ML estimates for possibly hypothetical materials:

InxGa1−xAs (x = 0.4375)/In0.25Al0.75As0.8125P0.1875 on InP(001) by ML-HSE06+SOC (remark: this method failed a lab check) → hole barrier from the first layer into the second 0.37 eV
amorphous Bi-Ti-Ta-O (cation ratio Bi:Ti:Ta = 66:27:7) by ML-r²SCAN with HSE06's shift (remark: a learned potential made the glass; this method failed a lab check) → predicted Tauc gap 3.50 eV
stack of two CrI3 monolayers by ML-r²SCAN+rVV10 (remark: this method failed a lab check) → work of separation 0.212 J/m²
amorphous tin-antimony-tellurium (20 at.% Sn, 15 at.% Sb and 65 at.% Te) by ML-r²SCAN with HSE06's shift (remark: a learned potential made the glass; this method failed a lab check) → predicted Tauc gap 0.34 eV
wurtz-stannite Cu2CdSiSe4 by ML-r2SCAN meta-GGA → hole mass 0.88 m_e
CaSnO3(01-12) [R-3]/Na2PtO2(010) [Immm], fit 3 by ML-r²SCAN+rVV10 (remark: this method failed a lab check) → work of separation 1.24 J/m²
GdTa3Nb8Ir3 [P-3m1], (10-12) surface by ML-r2SCAN meta-GGA → surface energy 2.50 J/m2
Al0.125Ga0.875As0.375P0.625/Al0.5Ga0.5As0.4375Sb0.5625 on GaAs(110) by ML-HSE06+SOC (remark: this method failed a lab check) → hole barrier from the first layer into the second -0.82 eV
monoclinic Hf3Pb2BiN [#11], (0 0 1) slab by ML-r2SCAN meta-GGA → work function 4.29 eV
amorphous Si24.4Al10.6B4.3O39.4N21.2 by ML-r2SCAN meta-GGA (remark: a learned potential made the glass) → static dielectric constant 6.32
trigonal Sr2LaAlGe2O9 [#156], (0001) slab by an ML model of the study of adsorption in HSE06+D4 (starting from r²SCAN's structures) → adsorption energy of H by HSE06+D4 0.46 eV
triclinic Fe3OsO7 [#2], (0 0 1) slab by ML-r²SCAN+U → surface energy 1.14 J/m2
orthorhombic SrPb2SeS2 [#71], (0 1 1) slab by ML-r²SCAN+rVV10 → ionization potential 4.96 eV
cubic Sc4Ti2CrIr3Pd2 [#225] by ML-r2SCAN meta-GGA → formation energy -0.80 eV/atom
ScNi2SiB2 [Cmmm], (131) surface by ML-r2SCAN meta-GGA → work function 4.45 eV
Ba2Mg(BO3)2 [R-3m], O vacancy by ML-DD-RSH-CAM (remark: further charges may be stable) → transition level above valence band (+1/0) 4.63 eV
monoclinic Th5Rh2 [#15], (1 1 -1) slab by ML-r2SCAN meta-GGA → work function 3.16 eV
tetragonal ScPd7As2 [#139], (1 0 1) slab by ML-r2SCAN meta-GGA → work function 4.57 eV
hexagonal LuAuAs [#194] by ML-r2SCAN meta-GGA → shear modulus 35.6 GPa
amorphous zinc-germanium-selenium (13 at.% Zn, 46 at.% Ge and 41 at.% Se) by ML-r²SCAN+rVV10 (remark: a learned potential made the glass) → Young's modulus 43.6 GPa
monoclinic W11Si5 [#10], (1 1 0) slab by ML-RPBE → adsorption energy of N by RPBE -1.38 eV
tetragonal LaYNi2B2Sb2 [#99] by ML-r2SCAN meta-GGA → plasma frequency 3.40 eV
monoclinic CsTiPS6 [#14] by ML-r²SCAN+rVV10 → hole mass 3.8 m_e
Au2PtIr2CuAl2 [P-4m2] by ML-r2SCAN meta-GGA → plasma frequency 5.40 eV
tetragonal Ag2HgSiS4 [#121], P_Si by ML-HSE06 hybrid DFT (remark: further charges may be stable) → transition level above valence band (+1/0) 1.55 eV
monolayer Bi2Te3 on Hf(0001) by ML-r²SCAN+rVV10 → unrelaxed work of separation 3.29 J/m²
Al3CuF6 [R-3], (01-12) surface, from the bulk band edges by ML-HSE06 hybrid DFT → ionization potential 5.05 eV
monoclinic Sr2CdGe2OS6 [#8] by ML-r²SCAN+rVV10 → formation energy -1.40 eV/atom
orthorhombic BiO2 [#60], V_O migration, path: the easiest by ML-r²SCAN on a learned potential's paths → migration barrier 0.54 eV
Ni(001)/KTaO3(110) stack by ML-r²SCAN+rVV10 (remark: this method failed a lab check) → work of separation 1.39 J/m²
monoclinic CsNO2Cl2 [#14] by ML-r2SCAN meta-GGA → predicted band gap 3.16 eV
tetragonal Cs4Ir9Pd4Rh3O32 [#125] by ML-r2SCAN meta-GGA → bulk modulus 89 GPa